Estimates from a network trained on simulations (not first-principles results):

La4Zr3Te12 (space group P1), La vacancy by ML-r²SCAN with HSE06 band edges (remark: further charges may be stable) -> (0/-) level relative to the valence band maximum 0.0 eV
Cu2GaAlSe2S2 (space group C2, No. 5), substitutional F impurity at the S site by ML-r²SCAN with HSE06 band edges (remark: further charges may be stable) -> (0/-) level relative to the valence band maximum 1.3 eV
BeO (space group Fm-3m), Be vacancy by ML-r2SCAN (remark: further charges may be stable) -> (0/-) level relative to the valence band maximum 1.4 eV
Sb2Te2S (space group R-3m), C on S's site by ML-r²SCAN+rVV10 with HSE06 band edges (remark: further charges may be stable) -> (0/-) level relative to the valence band maximum 0.1 eV
Al2AsP (space group P-4m2, No. 115), substitutional C impurity at the As site by ML-r²SCAN with HSE06 band edges (remark: further charges may be stable) -> (0/-) level relative to the valence band maximum 0.1 eV
La2ZnNiS5 (space group Ima2), Ni on La's site by ML-r²SCAN with HSE06 band edges (remark: further charges may be stable) -> (0/-) level relative to the valence band maximum 0.4 eV
GeSi7 (space group P-43m, No. 215), substitutional Ga impurity at the Ge site by ML-DD-RSH-CAM (remark: further charges may be stable) -> (0/-) level relative to the valence band maximum 0.0 eV
GeAs2 (space group Pbam, No. 55), As vacancy by ML-r²SCAN+rVV10 with HSE06 band edges (remark: further charges may be stable) -> (0/-) level relative to the valence band maximum 0.5 eV
BaS (space group Fm-3m, No. 225), substitutional K impurity at the Ba site by ML-r²SCAN+rVV10 with HSE06 band edges (remark: further charges may be stable) -> (0/-) level relative to the valence band maximum 0.4 eV
cubic ScF3, substitutional O impurity at the F site by ML-r²SCAN with HSE06 band edges (remark: further charges may be stable) -> (0/-) level relative to the valence band maximum 4.4 eV
Ca4Ge2O7F2 (space group P21/c, No. 14), Ca vacancy by ML-DD-RSH-CAM (remark: further charges may be stable) -> (0/-) level relative to the valence band maximum 2.7 eV
Bi2Ti2O7 (space group C2/m, No. 12), substitutional Nb impurity at the Ti site by ML-r²SCAN with HSE06 band edges (remark: further charges may be stable) -> (0/-) level relative to the valence band maximum 3.5 eV